Properties predicted by machine learning for real and hypothetical materials.

- Pb<sub>2</sub>SrAs<sub>2</sub>O<sub>9</sub>H (#11): ML-r²SCAN+U shifted to the HSE06 gap birefringence at a wavelength of 589 nm 0.046